Machine-learning estimates, not calculations

ML-predicted r²SCAN+rVV10 gives TiSi₂(010) [Cmcm] on a Nb₃Au(100) [Pm3̄n] substrate a work of separation of 4.63 J/m².

ML-predicted r²SCAN+rVV10 gives I4/mcm Pt3Ge(101) on R-3m Bi2GeTe4(0001) (remark: this method failed a lab check: work of separation) a work of separation of 1.07 J/m².

ML-predicted r²SCAN+rVV10 predicts that WC(101̄0) [P6̄m2] on a TaO₂(100) [P4₂/mnm] substrate has a work of separation of 2.14 J/m².

ML-predicted r²SCAN+rVV10 gives Mg₃NF₃(100) [Pm3̄m] on an OsP₂(101) [Pnnm] substrate a work of separation of 1.32 J/m².

ML-predicted r²SCAN+rVV10 gives ZrMo₂O₈(201̄) [C2/c] on a Mg₂Ge(111) [Fm3̄m] substrate a work of separation of 1.14 J/m².

ML-predicted r²SCAN+rVV10 gives MnAl(201) [P4/mmm] on a Na₂PtO₂(010) [Immm] substrate (remark: this method failed a lab check: work of separation) a work of separation of 1.35 J/m².

ML-predicted r²SCAN+rVV10 predicts that P-62m Pt2Ge(11-21) on Pm-3m TbMg(100) has a work of separation of 3.71 J/m².

ML-predicted r²SCAN+rVV10 predicts that Fm-3m InTe(110) on Pm-3m HoMg(110) has a work of separation of 1.86 J/m².

ML-predicted r²SCAN+rVV10 predicts that YSe(100) [Fm3̄m] on a Mo₂N(100) [I4₁/amd] substrate has a work of separation of 1.66 J/m².

ML-predicted r²SCAN+rVV10 gives the AgMg(110)/La₂SiO₅(100) interface (remark: this method failed a lab check: a work of adhesion's change between two substrates) a work of separation of 0.98 J/m².

ML-predicted r²SCAN+rVV10 predicts that Sc₃InN(110) [Pm3̄m] on a Tc(101̄1) [P6₃/mmc] substrate has a work of separation of 3.14 J/m².

ML-predicted r²SCAN+rVV10 predicts that Fd-3m YNi2(100) on I4/mcm Ba3SiO5(001) (remark: this method failed a lab check: work of separation) has a work of separation of 2.02 J/m².

ML-predicted r²SCAN+rVV10 gives FeAl₆(100) [Cmcm] on a Ti(0001) [P6₃/mmc] substrate a work of separation of 3.65 J/m².

ML-predicted r²SCAN+rVV10 gives W₂C(101) [Pbcn] on a V₆Si₅(011) [Ibam] substrate a work of separation of 4.67 J/m².

ML-predicted r²SCAN+rVV10 predicts that C2/m NbSb2(10-1) on Pnma BaI2(101) (remark: this method failed a lab check: work of separation) has a work of separation of 0.32 J/m².

ML-predicted r²SCAN+rVV10 gives BaO₂(001) [I4/mmm] on a GaSe(0001) [P6̄m2] substrate a work of separation of 0.31 J/m².